Estimates, from a fitted model

Columns: ML-estimated Debye temperature θ_D [K]; ML-estimated average atomic volume [Å³]; ML-estimated isotropic shear modulus [GPa]; ML-estimated thermal conductivity [W/(m K)]; ML-estimated Young's modulus [gigapascals]
Ca$_3$Cr$_2$S$_3$O$_{12}$: 449, 13.25, 34.7, 2.92, 86
Cr$_{0.83}$Fe$_{0.17}$: 557, 11.96, 110, 11.8, 277
MgSnBr2: 180, 28.9, 11.8, 2.01, 30.6
Mg1.07Ga1.94S0.8O3.2: 469, 13.78, 46.3, 6.1, 122
CeGaSb$_2$: 228, 27.3, 33.6, 1.98, 85
AsOs$_2$: 330, 14.77, 106, 10.7, 270
thallium(I) phosphate (Tl$_3$PO$_4$): 148, 19.19, 9.4, 1.18, 24.1
Ba$_5$Mg$_4$Sb$_5$: 207, 34.2, 22.3, 1.40, 54
Ti$_{0.822}$Nb$_{0.272}$Al$_{0.8154}$I$_{0.0906}$: 454, 17.14, 71, 10.2, 180
Ca$_3$WB$_7$: 617, 12.48, 100, 9.8, 232
Zn$_{0.8}$Sr$_{0.2}$S: 314, 21.0, 29.5, 1.71, 78
Li(NiSe)$_2$: 236, 16.53, 21.1, 8.1, 56
SrCd$_3$Ir$_4$O$_{12}$: 356, 11.90, 57, 2.90, 154
CeSi$_2$Mo$_2$C$_2$: 438, 14.26, 95, 12.2, 246
TmAl2Si10Pd11Rh4: 332, 14.41, 62, 13.6, 167
B2Ru2C (Cc): 582, 9.37, 144, 40.0, 358
TmFe₂Sn: 311, 17.14, 56, 7.3, 144
HgSeTe: 144, 28.2, 14.0, 0.60, 36.5
BSnIr: 300, 14.95, 66, 19.7, 173
Rb$_5$GaP$_2$ (P6$_3$/mmc, No. 194): 159, 37.1, 7.3, 0.76, 18.8
Ir$_6$MnSb$_{15}$ (Imm2, No. 44): 258, 22.8, 59, 4.73, 148
CaTaO$_4$: 445, 12.76, 72, 2.47, 183
ZnAs$_2$S$_4$: 215, 22.7, 13.3, 1.54, 33.7
Ca2Pt: 213, 27.3, 18.8, 43.9, 48.5
MnFe2S4: 329, 17.34, 29.1, 3.46, 75
Li$_{1.6}$Sc$_{0.4}$AgPb: 216, 18.78, 26.3, 21.1, 66
V$_{0.37}$Ta$_{0.63}$: 257, 16.63, 52, 16.6, 140
Zr$_3$Hf$_2$Ge$_3$Ru$_{0.5}$: 320, 18.86, 80, 11.4, 206
Tb$_4$RhCd: 188, 26.2, 25.1, 0.79, 68
GdGa$_{0.9}$La$_{0.1}$O$_3$: 463, 12.10, 79, 3.27, 201
IAs: 133, 33.2, 8.4, 1.18, 21.6
Nb$_{20.4}$Ru$_{5.7}$Ge$_{3.315}$Al$_{0.585}$: 394, 16.63, 95, 11.1, 255